# Estimates from a network trained on simulations for possibly hypothetical materials (not simulated directly)

When the crystalline NbSc/amorphous ZrO2 interface, with 4.5 O/nm² at the interface is calculated with ML-r²SCAN (remark: a learned potential made the glass; this method failed a lab check), the effective work function is 3.47 eV.

We ran ML-r²SCAN+rVV10 on a NdGa2 (0001)/SrY2O4 (100) junction (remark: this method failed a lab check) and found that its work of separation is 1.23 J m-2.

When TiMnRhPt in F-43m is calculated with ML-r²SCAN, the formation enthalpy is -0.76 eV atom⁻¹.

We ran ML-r²SCAN on a learned potential's paths on V_{La} migration in LaRh2Ge2 in I4/mmm, No. 139 (path: the easiest) and found that its activation energy for migration is 3.34 eV.

When La3Mg8Sn in R3m, No. 160 is calculated with ML-r²SCAN, the plasma energy is 2.33 eV.

We ran ML-r²SCAN on the (001) surface plane of Cr3Mn in P4/mmm, No. 123 and found that its surface formation energy is 2.12 J m-2.

We ran ML-r²SCAN on Sr8Ca49Y7 in Pnc2, No. 30 and found that its incompressibility is 17.5 GPa.

When TiPdGe on InGaP2(001) is calculated with ML-r²SCAN, the specific interface energy γ_i is 0.44 J m-2.

When a-Al25Si15.3O43N16.7 is calculated with ML-r²SCAN with HSE06's shift (remark: a learned potential made the glass; this method failed a lab check), the estimated E_g (Tauc) is 5.26 eV.

We ran ML-r²SCAN+rVV10 on NaNd8Tl7Br8 in P31m and found that its shear modulus G is 15.8 GPa.

When the (010) surface plane of HfTa2Ru3 in Cmmm, No. 65 is calculated with ML-r²SCAN, the surface formation energy is 2.21 J m-2.

We ran ML-HSE06 + spin-orbit coupling on the Hg0.3125Zn0.625Cd0.0625S0.625Se0.375–MgS heterointerface, strained to InP (110) (remark: this method failed a lab check) and found that its conduction-band offset (MgS minus Hg0.3125Zn0.625Cd0.0625S0.625Se0.375) is 1.44 eV.

When Ti3NbB3O13 in R3, No. 146 is calculated with ML-r²SCAN, the hole eff. mass is 3.4 m_e.

When SnH2At2 in C2/m is calculated with ML-r²SCAN+rVV10, the m_e* is 0.30 m_e.

When MgBeSe2 in P-4m2 is calculated with ML-r²SCAN, the hole eff. mass is 0.84 m_e.

When a-SiO2/(Mo,Be)O_x/a-HfO2 (Mo:Be = 75:25 in the interlayer) is calculated with ML-r²SCAN (remark: a learned potential made the glass; this method failed a lab check; the HfO2 is largely crystalline), the gate threshold voltage shift is -0.121 V.

We ran ML-r²SCAN on Mn3CdIn2HgPd3 in Amm2 and found that its estimated band gap E_g is 0.00 eV.

We ran ML-r²SCAN+D3 on a-S-Ge-Ga-Te (17 at.% Ge, 17 at.% Ga and 6 at.% Te, balance S) (remark: a learned potential made the glass) and found that its energy of formation (E_form) is -0.39 eV atom⁻¹.

We ran ML-r²SCAN on CdGa2SnN4 in Cm, No. 8 and found that its electronic dielectric permittivity ε_el (r2SCAN meta-GGA) is 7.02.

When the V–Se antisite pair in CsV3Se3 in P21/m, No. 11 (charge: 0) is calculated with ML-r²SCAN, the formation energy of a close antisite pair is 5.09 eV.

We ran ML-HSE06 + spin-orbit coupling on the ZnSe1−xSx (x = 0.1875)–Cd0.875Mg0.125Se0.25Te0.75 heterointerface, strained to AlSb (001) (remark: this method failed a lab check) and found that its valence-band offset (ZnSe0.8125S0.1875 minus Cd0.875Mg0.125Se0.25Te0.75) is -0.39 eV.

We ran ML-r²SCAN on Al5O3N3 in P41, No. 76 and found that its hole eff. mass is 2.79 m_e.

We ran ML-r²SCAN with HSE06 band edges on Nb incorporated on the W sublattice in Mg3WN4 in Pmn21, No. 31 (remark: further charges may be stable) and found that its (0/-1) CTL above the VBM is 0.86 eV.

When K2PtS2 (011) deposited on BaZrO3 (100) is calculated with ML-r²SCAN+rVV10 with HSE06 band edges, the valence-band offset (K2PtS2 minus BaZrO3) is 2.08 eV.

When amorphous tin indium germanium oxide (Sn0.62In0.22Ge0.16O1.89) is calculated with ML-r²SCAN+rVV10 (remark: a learned potential made the glass), the density (d) is 6.34 g/cm3.

We ran ML-r²SCAN on Pt2PdAs in P4/mmm and found that its estimated band gap E_g is 0.00 eV.

When NaCa2Ga2SbO9 in P21/m, No. 11 is calculated with ML-r²SCAN+rVV10, the shear modulus G is 61 GPa.

We ran ML-r²SCAN+rVV10 on Pd2CBr10NF7 in P1 (remark: without LO-TO splitting) and found that its highest phonon wavenumber at q = 0 (without LO–TO splitting) is 1695 cm^-1.

We ran ML-r²SCAN on Gd2Mn6V9S22O5 in P-1, No. 2 and found that its m_e* is 8.6 m_e.

When boron in nickel at 850 K is calculated with ML-r²SCAN, the free energy of grain boundary segregation is -1.58 eV.

We ran ML-r²SCAN on the (20-21) surface of Fe6Al2B in P-62m and found that its DFT-r2SCAN adsorption energy of atomic hydrogen is -0.74 eV.

We ran ML-r²SCAN+rVV10 on amorphous Ga35Te51Se14 (remark: a learned potential made the glass) and found that its formation energy relative to the pure elements is -0.29 eV atom⁻¹.